Output of a DFT surrogate (not simulated directly):

When Ca4Co4BiP7 (Immm, #71) is calculated with ML-r2SCAN meta-GGA, the states at the Fermi level is 0.365 per eV per atom.
When IrGa2Si2 (C2/m, #12) is calculated with ML-r2SCAN meta-GGA, the states at the Fermi level is 0.228 per eV per atom.
When InSb2 (Cmcm, #63) is calculated with ML-r2SCAN+rVV10, the states at the Fermi level is 0.362 per eV per atom.
We ran ML-r2SCAN meta-GGA on Mn2Co4GaAl (P4/mmm, #123) and found that its states at the Fermi level is 0.521 per eV per atom.
When Al2GeGa (P2_1/m, #11) is calculated with ML-r2SCAN meta-GGA, the states at the Fermi level is 0.257 per eV per atom.
When Sr6La2PSe (R3m) is calculated with ML-r2SCAN+rVV10, the states at the Fermi level is 0.553 per eV per atom.
We ran ML-r2SCAN meta-GGA on LaAgAl2Si (I4mm, #107) and found that its states at the Fermi level is 0.342 per eV per atom.
When Zr8C4OBi3 (R-3m, #166) is calculated with ML-r2SCAN meta-GGA, the states at the Fermi level is 0.417 per eV per atom.
When Ca2Au9Sn (R-3m, #166) is calculated with ML-r2SCAN meta-GGA, the states at the Fermi level is 0.312 per eV per atom.
We ran ML-r2SCAN meta-GGA on Nb3V3Pd2 (Pmm2, #25) and found that its states at the Fermi level is 0.88 per eV per atom.
We ran ML-r2SCAN meta-GGA on Yb3Tc (Pnma) and found that its states at the Fermi level is 1.12 per eV per atom.
We ran ML-r2SCAN meta-GGA on Ca2Ni2In (Cmmm, #65) and found that its states at the Fermi level is 0.579 per eV per atom.
We ran ML-r2SCAN+rVV10 on Mn2InTiTe5 (P1) and found that its states at the Fermi level is 0.168 per eV per atom.
When Pd3Cu2Au10 (Cm) is calculated with ML-r2SCAN meta-GGA, the states at the Fermi level is 0.293 per eV per atom.
When La15Tm5UCu18Ru6 (P4/mmm, #123) is calculated with ML-r2SCAN meta-GGA, the states at the Fermi level is 0.641 per eV per atom.
When V5Fe4Ni (P4/mmm, #123) is calculated with ML-r2SCAN meta-GGA, the states at the Fermi level is 0.89 per eV per atom.
When RhK2Ni5 (I4/mmm) is calculated with ML-r2SCAN meta-GGA, the states at the Fermi level is 0.81 per eV per atom.
When VNi4Ag3 (I4/mmm, #139) is calculated with ML-r2SCAN meta-GGA, the states at the Fermi level is 0.567 per eV per atom.
When Mg8Cu3Sn4N5 (Immm, #71) is calculated with ML-r2SCAN meta-GGA, the states at the Fermi level is 0.129 per eV per atom.
When Y2Ga3Al (Cm, #8) is calculated with ML-r2SCAN meta-GGA, the states at the Fermi level is 0.455 per eV per atom.
When Ag8RhSn2 (Immm) is calculated with ML-r2SCAN meta-GGA, the states at the Fermi level is 0.345 per eV per atom.
When Ca2Pt3CuSb4 (C2/m, #12) is calculated with ML-r2SCAN meta-GGA, the states at the Fermi level is 0.316 per eV per atom.
When CeRhAuSi (Cmcm) is calculated with ML-r2SCAN meta-GGA, the states at the Fermi level is 0.77 per eV per atom.
We ran ML-r2SCAN meta-GGA on BaY3In2Co2 (R-3m, #166) and found that its states at the Fermi level is 0.538 per eV per atom.
When Y5Ge6 (Cmmm, #65) is calculated with ML-r2SCAN meta-GGA, the states at the Fermi level is 0.418 per eV per atom.
When SrPt4Ga (F-43m, #216) is calculated with ML-r2SCAN meta-GGA, the states at the Fermi level is 0.378 per eV per atom.
When La6B2N (P2_1/c, #14) is calculated with ML-r2SCAN meta-GGA, the states at the Fermi level is 0.73 per eV per atom.
When Zr4As3P (P-3m1, #164) is calculated with ML-r2SCAN meta-GGA, the states at the Fermi level is 0.301 per eV per atom.
We ran ML-r2SCAN meta-GGA on Sc6InGa2 (Immm, #71) and found that its states at the Fermi level is 0.637 per eV per atom.
When Ba2Ni9In (Cmmm, #65) is calculated with ML-r2SCAN meta-GGA, the states at the Fermi level is 0.79 per eV per atom.
When Ni5PdAs2 (I4mm, #107) is calculated with ML-r2SCAN meta-GGA, the states at the Fermi level is 0.643 per eV per atom.
We ran ML-r2SCAN meta-GGA on Y2Mg4Ir3Rh3 (I-4, #82) and found that its states at the Fermi level is 0.540 per eV per atom.